Surrogate-model predictions

Task: estimate the ML-predicted r2SCAN+rVV10 result for the W-terminated WC(0001)–Cd(0001) interface (remark: this method has passed no lab check, and failed one on pairs that react).
Answer: work of separation W$_{sep}$ 2.4 J m⁻²

Task: estimate the ML-predicted r2SCAN+rVV10 result for orthorhombic Ru$_{4}$Si$_{3}$(001) on top of tetragonal Ir$_{3}$Si(001).
Answer: work of separation W$_{sep}$ 4.8 J m⁻²

Task: estimate the ML-predicted r2SCAN+rVV10 result for hcp Os(0001) on top of tetragonal MoSi$_{2}$(001).
Answer: work of separation W$_{sep}$ 4.4 J m⁻²

Q: What does ML-predicted r2SCAN+rVV10 give for orthorhombic BaPd(111) on top of trigonal Pr$_{2}$O$_{2}$S(01-11) (remark: this method failed a lab check: work of separation)?
A: The work of separation W$_{sep}$ is 0.7 J m⁻².

Q: What does ML-predicted r2SCAN+rVV10 give for hexagonal AlN(11-20) on top of perovskite YScO$_{3}$(110)?
A: The work of separation W$_{sep}$ is 2.7 J m⁻².

Q: What does ML-predicted r2SCAN+rVV10 give for fcc Co(111) on top of antifluorite Li$_{2}$O(111) (remark: this method failed a lab check: work of separation)?
A: The work of separation W$_{sep}$ is 0.7 J m⁻².

Q: What does ML-predicted r2SCAN+rVV10 give for P21/m MoTe2(001) on Pnma TiSi(001)?
A: The work of separation W$_{sep}$ is 1.3 J m⁻².

Task: estimate the ML-predicted r2SCAN+rVV10 result for tetragonal SnO$_{2}$(110) on top of orthorhombic Na$_{2}$PtO$_{2}$(010).
Answer: work of separation W$_{sep}$ 1.1 J m⁻²

Q: What does ML-predicted r2SCAN+rVV10 give for the LaPO$_{4}$(001)–Ti(0001) interface (remark: this method failed a lab check: a work of adhesion's change between two substrates)?
A: The work of separation W$_{sep}$ is 1.5 J m⁻².

Q: What does ML-predicted r2SCAN+rVV10 give for tetragonal K$_{2}$HgO$_{2}$(001) on top of scheelite-type CaZnF$_{4}$(001)?
A: The work of separation W$_{sep}$ is 0.4 J m⁻².

Q: What does ML-predicted r2SCAN+rVV10 give for MAX-phase Ti$_{2}$AlN(10-10) on top of orthorhombic Pt$_{2}$Ge$_{3}$(100)?
A: The work of separation W$_{sep}$ is 2.3 J m⁻².

Task: estimate the ML-predicted r2SCAN+rVV10 result for P6222 NbGe2(0001) on Fm-3m PbSe(111) (remark: this method failed a lab check: work of separation).
Answer: work of separation W$_{sep}$ 1 J m⁻²

Q: What does ML-predicted r2SCAN+rVV10 give for bcc W(110) on top of tetragonal TaMoN(001)?
A: The work of separation W$_{sep}$ is 2.8 J m⁻².

Q: What does ML-predicted r2SCAN+rVV10 give for Im-3m Ta(100) on P-6m2 NbN(10-10)?
A: The work of separation W$_{sep}$ is 4 J m⁻².

Q: What does ML-predicted r2SCAN+rVV10 give for tetragonal Nb$_{5}$Ge$_{3}$(211) on top of monoclinic NbSb$_{2}$(20-1)?
A: The work of separation W$_{sep}$ is 2.4 J m⁻².

Task: estimate the ML-predicted r2SCAN+rVV10 result for orthorhombic GeSe(001) on top of cubic Rb$_{2}$S(110).
Answer: work of separation W$_{sep}$ 0.6 J m⁻²

Task: estimate the ML-predicted r2SCAN+rVV10 result for cubic CoSi(100) on top of hexagonal Be(10-11).
Answer: work of separation W$_{sep}$ 3.1 J m⁻²

Q: What does ML-predicted r2SCAN+rVV10 give for hexagonal MnAs(10-10) on top of orthorhombic Pb$_{2}$OClF(010) (remark: this method failed a lab check: work of separation)?
A: The work of separation W$_{sep}$ is 0.5 J m⁻².

Q: What does ML-predicted r2SCAN+rVV10 give for the polar orthorhombic hafnia-type HfO$_{2}$(110)–Y(0001) interface (remark: this method failed a lab check: a work of adhesion's change between two substrates)?
A: The work of separation W$_{sep}$ is 2.3 J m⁻².

Q: What does ML-predicted r2SCAN+rVV10 give for the RuB$_{2}$(110)–Au(001) interface (remark: this method has passed no lab check, and failed one on pairs that react)?
A: The work of separation W$_{sep}$ is 2.9 J m⁻².

Q: What does ML-predicted r2SCAN+rVV10 give for the SrHfO$_{3}$(001)–Ru(0001) interface (remark: this method failed a lab check: a work of adhesion's change between two substrates)?
A: The work of separation W$_{sep}$ is 1.6 J m⁻².

Q: What does ML-predicted r2SCAN+rVV10 give for WC-type MoP(0001) on top of cubic TaC(100)?
A: The work of separation W$_{sep}$ is 3.9 J m⁻².

Q: What does ML-predicted r2SCAN+rVV10 give for R-3c LaAlO3(01-12) on I-42m Cu2CdSnS4(001)?
A: The work of separation W$_{sep}$ is 1.1 J m⁻².

Task: estimate the ML-predicted r2SCAN+rVV10 result for hexagonal Ta$_{2}$GaC(0001) on top of monoclinic ZrTe$_{3}$(10-1).
Answer: work of separation W$_{sep}$ 2.8 J m⁻²